formula, space group, system, theory, remark, result
TmTl (110) [Pm-3m] on GaAs (110) [F-43m], -, -, ML-r²SCAN+rVV10, this method failed a lab check, W_sep 1.61 J m-2
amorphous Si49Ge8Se43, -, -, ML-r²SCAN+rVV10, a learned potential made the glass, mass density 3.41 g/cm³
GeO2 gate dielectric on 1L-MoS2, -, -, "ML-r²SCAN with hybrid band edges, after melting in r²SCAN", this method failed a lab check, conduction-band offset ΔE_c (barrier for electrons) 0.82 eV
Bi3 O8 Ti21(22-43), No. 166, -, ML-PBEsol, -, surface energy σ 1.57 J m-2
"germanium-phosphorus-tellurium-selenium glass (19 at.% Ge, 8 at.% P, 20 at.% Te and 53 at.% Se)", -, -, ML-r²SCAN with HSE06's shift, a learned potential made the glass; this method failed a lab check, predicted Tauc optical gap 1.25 eV
Ti1 Zr2(103), No. 139, -, ML-PBEsol, -, surface energy σ 1.79 J m-2
Mg1 O6 Pt1 Sr3, No. 167, F on the O site (F_{O}), ML-HSE06, further charges may be stable, (+1/0) defect level above the top of the valence band 2.18 eV
"germanium-arsenic-selenium glass (41 at.% Ge, 40 at.% As and 19 at.% Se)", -, -, an ML model of a learned potential, -, mass density 4.77 g/cm³
C4 La2 Ru1(210), No. 72, -, ML-r2SCAN, -, electron work function 2.63 eV
Sc2Zr2Ge2N, I4/mmm, -, ML-r2SCAN, -, unscreened plasma frequency 2.95 eV
ordered CsK2CdBr2.5Cl2.5, No. 29, -, ML-r²SCAN+rVV10, -, m_e* 0.55 m₀
Ag1 Bi1 Pb1 Te3, No. 156, -, ML-r²SCAN+rVV10, -, total (electronic + ionic) dielectric constant 108
Eu2 N1 Ni1, No. 63, -, ML-r2SCAN, -, shear modulus G 35.1 GPa
Co (0001)/BeAl2O4 (100) stack, -, -, ML-r²SCAN+rVV10 with HSE06 band edges, -, electron injection barrier 5.12 eV
Ba4Pt2HfO8, I-4m2, (001) surface, ML-RPBE, -, energy of hydrogen adsorption with the revised Perdew–Burke–Ernzerhof (RPBE) functional 0.10 eV
Bi25 H2 I3 O35, No. 12, -, "ML-r²SCAN, quasi-harmonic to first order", -, average linear CTE at 300 K (r2SCAN) 13.4 ppm/°C
Zr2Mn3Ga, R-3m, (0001) surface, ML-r2SCAN, -, electron work function 3.58 eV
Al4 Cs2 Ni1 Th2, No. 166, -, ML-r²SCAN+rVV10, -, bulk modulus 26.9 GPa
Be1 Cd3 Mg6 Te12 Zn2, No. 143, -, ML-HSE06, -, predicted band gap 2.59 eV
Al1 Y1 Zn11, No. 12, -, ML-HSE06, -, predicted band gap 0.00 eV
amorphous Ge51Te38Se11, -, -, ML-r²SCAN+rVV10, a learned potential made the glass, mass density 5.38 g/cm³
β-Al0.25In0.25Ga1.5O3/β-AlIn0.25Ga0.75O3 on β-Al1.5In0.25Ga0.25O3(001), -, -, an ML model of a dielectric-dependent hybrid with spin–orbit coupling, this method failed a lab check, conduction band discontinuity ΔE_c (positive if higher in β-AlIn0.25Ga0.75O3) 0.55 eV
a-SiO2/a-HfO2 (oxide layer: 75% P + 25% Nd), -, -, ML-r2SCAN, a learned potential made the glass; this method failed a lab check; the HfO2 is largely crystalline, ΔV_th -0.495 V
Ca2SiO4, Fddd, -, ML-HSE06, -, predicted band gap 5.90 eV
"nickel-cobalt-oxygen glass (49 at.% Ni, 33 at.% Co and 18 at.% O, ρ = 2.727 g/cm³)", -, -, ML-r²SCAN+rVV10, a learned potential made the glass, E 188 GPa
Bi2 S2 Te7, No. 12, -, ML-r2SCAN, -, predicted band gap 0.31 eV
"gallium-germanium-silicon-arsenic-selenium glass (40 at.% Ga, 6 at.% Ge, 7 at.% Si, 29 at.% As and 18 at.% Se)", -, -, ML-r²SCAN+D3, a learned potential made the glass, energy of formation -0.32 eV/atom
PbF2 (111) [Fm-3m] on BaGeF6 (10-10) [R-3m], -, -, ML-r²SCAN+rVV10, this method failed a lab check, W_sep 0.47 J m-2
Bi1 Fe1 Na4 O12 Pu2, No. 146, -, ML-r²SCAN+U, -, predicted band gap 1.03 eV
C19H16N2O4, No. 1, -, ML-HSE06, -, clamped-ion dielectric permittivity ε(∞) 2.94
Sr2Pd2Si, C2/m, -, ML-r2SCAN, -, unscreened plasma frequency 2.81 eV
Ga1 Mg1 P3 Si1, No. 17, -, ML-r²SCAN+rVV10, -, shear modulus G 41.9 GPa